Values estimated by a neural network for possibly hypothetical materials (not calculations):

| compound | symmetry | case | method | remark | result |
|---|---|---|---|---|---|
| AcSF | P4/nmm | - | ML-r²SCAN | - | electron effective mass 0.45 mₑ |
| HoS2Tl | R-3m, #166 | - | ML-HSE | - | optical dielectric constant 6.44 |
| ML GaTe/In(001) interface | - | - | ML-r2SCAN+rVV10 | - | work of separation without relaxation 0.31 J m⁻² |
| P63/mmc Zr3Al3C5(0001) on P63/mmc CaIn2P2(0001) | - | - | ML-r2SCAN+rVV10 | this method failed a lab check | work of separation 1.96 J m⁻² |
| NiSiTm2 | Amm2, #38 | (010) slab | ML-r²SCAN | - | γ_surf 1.23 J m⁻² |
| Nb3B4(001) (Immm) on InGaO3(10-10) (P6_3/mmc) | - | - | ML-r2SCAN+rVV10 with HSE06 band edges | this method failed a lab check | barrier height Φ_Bn 0.13 eV |
| Cu2GeS3 | Cc, #9 | Rh_Cu defect, growth conditions most conducive to defect formation | ML-r2SCAN with HSE06 band edges | further charges may be stable | defect formation energy at mid-gap 2.11 eV |
| Ga8Hf3Nb4 | P6_3/mmc, #194 | (20-23) slab | ML-r²SCAN | - | γ_surf 1.99 J m⁻² |
| ScAg/β-Ga2O3(001) interface | - | - | ML-r2SCAN with HSE06 band edges | this method failed a lab check | barrier height Φ_Bn -0.09 eV |
| TiS3(001) (P2_1/m)/SrSnO3(010) (Pnma) heterojunction | - | - | ML-r2SCAN+rVV10 with HSE06 band edges | - | hole barrier from the film into the substrate 0.60 eV |
| In on O-terminated diamond(110) | - | - | ML-r²SCAN | - | interfacial energy per unit area (γ_int) 0.66 J m⁻² |
| Fe3Ag2Ge | P-3m1 | - | ML-r²SCAN | - | bulk modulus K 127 GPa |
| NbRuO4 | P2/m | - | ML-r²SCAN | - | predicted bandgap 0.00 eV |
| junction between In0.75Ga0.25As0.1875P0.8125 and Al0.4375Ga0.5625As0.25Sb0.75, strained to InP (001) | - | - | ML-HSE06 + SOC | this method failed a lab check | hole barrier from the first layer into the second layer -0.76 eV |
| CoFe3Ga9V4Zr3 | P4/nmm, #129 | (100) slab | ML-r²SCAN | - | electron work function 4.34 eV |
| Ca5Se4S | P-4m2 | (001) surface | ML-r2SCAN+rVV10 | - | VBM depth below vacuum 5.16 eV |
| a-SiO2/a-HfO2 interface with Ga–Lu oxide interlayer (cation ratio 75:25) | - | - | ML-r²SCAN | a learned potential made the glass; this method failed a lab check; the HfO2 is largely crystalline | Vth change 0.026 V |
| KLuS2(10-14) (R-3m) on top of Si(110) (Fd-3m), fit 4 | - | - | ML-r2SCAN+rVV10 | this method failed a lab check | work of separation 0.77 J m⁻² |
| junction between AgNb0.25Ta0.75O3 and Ba0.5Sr0.5Zr0.5Sn0.5O3, strained to SrZrO3 (001) | - | - | an ML model of a dielectric-dependent hybrid + SOC | this method failed a lab check | electron barrier from the first layer into the second layer 2.65 eV |
| a-SiO2/a-HfO2 interface with Tl–Mo oxide interlayer (cation ratio 75:25) | - | - | ML-r²SCAN | a learned potential made the glass; this method failed a lab check; the HfO2 is largely crystalline | Vth change -1.003 V |
| Ga2SiSr2 | I4/m, #87 | v_Sr^{0} defect, strontium-rich environment | ML-r²SCAN | - | energy of formation 2.53 eV |
| ordered Mg0.75Zn0.25Te | P-43m, #215 | Se_Mg defect, growth conditions most conducive to defect formation | ML-r2SCAN+rVV10 with HSE06 band edges | further charges may be stable | defect formation energy at mid-gap 2.00 eV |
| FeGa4In2 | P1, #1 | (01-1) slab | ML-r²SCAN | - | γ_surf 0.67 J m⁻² |
| BaO-terminated BaZrO3(001) (cubic perovskite structure)/Cr(110) interface | - | - | ML-r2SCAN+rVV10 | this method failed a lab check | work of separation 0.98 J m⁻² |
| TiCrSi | P-62m | - | ML-r²SCAN | - | Drude plasma frequency 2.37 eV |
| KNaO5PrTa | P4/nmm, #129 | (101) slab, from the bulk band edges | ML-r²SCAN | 4f levels left out | VBM depth below vacuum 4.40 eV |
| Pm-3n W(100) on F-43m CdSe(100) | - | - | ML-r2SCAN+rVV10 with HSE06 band edges | this method failed a lab check | barrier height Φ_Bn 0.30 eV |
| a-Ga0.35Te0.28Se0.37 | - | - | ML-r2SCAN with HSE06's shift | a learned potential made the glass; this method failed a lab check | predicted band gap energy by the Tauc method 1.15 eV |
| GaPd2Pt3 | P4mm, #99 | - | ML-r²SCAN | - | Drude plasma frequency 5.67 eV |
| junction between BiScO3 and LaLuO3, strained to BaTiO3 (001) | - | - | an ML model of a dielectric-dependent hybrid + SOC | this method failed a lab check | hole barrier from the first layer into the second layer 0.38 eV |
| amorphous Mo53Ta25Zr22 | - | - | ML-r²SCAN | a learned potential made the glass | density 10.60 g/cc |
| Bi2Cs9Mg4PaSb4 | P-1, #2 | - | ML-r2SCAN+rVV10 | - | electron effective mass 1.63 mₑ |